Estimated by a model fitted to DFT

estimated r2SCAN+rVV10 predicts that orthorhombic RuGa$_2$(010) grown on TiO$_2$(100) [P4$_2$/mnm] has a work of separation (WoS) of 0.8 J/m².

estimated r2SCAN+rVV10 gives the interface between Ti(0001) and Ca-terminated CaTiO$_3$(010) (remark: this method failed a lab check: a work of adhesion's change between two substrates) an interfacial cleavage energy of 1.86 J/m².

estimated r2SCAN+rVV10 predicts that hexagonal Tm(10$\bar{1}$1) grown on cubic ZrO$_2$(111) (remark: this method failed a lab check: work of separation) has a work of separation (WoS) of 2.34 J/m².

estimated r2SCAN+rVV10 predicts that tetragonal WSi$_2$(101) grown on rock-salt CdO(100) (remark: this method failed a lab check: work of separation) has a work of separation (WoS) of 1.85 J/m².

estimated r2SCAN+rVV10 predicts that tetragonal PtS(110) grown on cubic RbCaF$_3$(100) has a work of separation (WoS) of 0.54 J/m².

estimated r2SCAN+rVV10 gives Cmcm TiSi2(010) on Fm-3m Al(111) a work of separation (WoS) of 2.93 J/m².

estimated r2SCAN+rVV10 predicts that P4/mmm MnGa(001) on Pm-3m SrHg(100) has a work of separation (WoS) of 2.31 J/m².

estimated r2SCAN+rVV10 gives cubic AcH$_2$(110) grown on WC-type ZrTe(10$\bar{1}$1) a work of separation (WoS) of 1.39 J/m².

estimated r2SCAN+rVV10 gives the interface between Ba(110) and β-gallia-structured Al$_2$O$_3$(100) (remark: this method failed a lab check: a work of adhesion's change between two substrates) an interfacial cleavage energy of 0.48 J/m².

estimated r2SCAN+rVV10 gives fcc Rh(110) grown on trigonal Co$_2$AlSi$_2$(0001) a work of separation (WoS) of 4.85 J/m².

estimated r2SCAN+rVV10 gives hexagonal WN(10$\bar{1}$0) grown on tetragonal Ag$_4$SiO$_4$(111) (remark: this method failed a lab check: work of separation) a work of separation (WoS) of 0.95 J/m².

estimated r2SCAN+rVV10 predicts that anti-ThCr2Si2-type Gd$_2$BiO$_2$(001) grown on orthorhombic perovskite NaMgF$_3$(010) (remark: this method failed a lab check: work of separation) has a work of separation (WoS) of 1.3 J/m².

estimated r2SCAN+rVV10 gives tetragonal CoPt(001) grown on trigonal Sb$_2$Te(0001) a work of separation (WoS) of 2.27 J/m².

estimated r2SCAN+rVV10 gives hexagonal Ru(10$\bar{1}$0) grown on trigonal SiO$_2$(10$\bar{1}$1) (remark: this method failed a lab check: work of separation) a work of separation (WoS) of 2.29 J/m².

estimated r2SCAN+rVV10 gives tetragonal TiAl$_3$(001) grown on fcc Rh(100) a work of separation (WoS) of 6.41 J/m².

estimated r2SCAN+rVV10 predicts that P63/mcm Zr5Al3C(10-10) on I-42d ZnSnAs2(110) (remark: this method failed a lab check: work of separation) has a work of separation (WoS) of 2.3 J/m².

estimated r2SCAN+rVV10 predicts that orthorhombic CrB(010) grown on monoclinic Ta$_2$O$_5$(100) (remark: this method failed a lab check: work of separation) has a work of separation (WoS) of 2.93 J/m².

estimated r2SCAN+rVV10 gives AlB2-type YSi$_2$(10$\bar{1}$0) grown on CsCl-type SmRh(110) a work of separation (WoS) of 2.68 J/m².

estimated r2SCAN+rVV10 predicts that hexagonal SrAg$_5$(0001) grown on cubic AlAs(110) (remark: this method failed a lab check: work of separation) has a work of separation (WoS) of 1.28 J/m².

estimated r2SCAN+rVV10 gives the interface between Ru(0001) and CoSi(110) (remark: this method has passed no lab check, and failed one on pairs that react) an interfacial cleavage energy of 4.09 J/m².

estimated r2SCAN+rVV10 predicts that tetragonal V$_5$Si$_3$(100) grown on trirutile MgTa$_2$O$_6$(100) (remark: this method failed a lab check: work of separation) has a work of separation (WoS) of 2.16 J/m².

estimated r2SCAN+rVV10 gives tetragonal CoGa$_3$(100) grown on hexagonal AuSn(10$\bar{1}$1) a work of separation (WoS) of 1.77 J/m².

estimated r2SCAN+rVV10 gives P-6m2 TaN(10-10) on Fm-3m Ac(111) a work of separation (WoS) of 2.49 J/m².

estimated r2SCAN+rVV10 predicts that α-Ga(111) grown on cubic TaC(100) has a work of separation (WoS) of 1.47 J/m².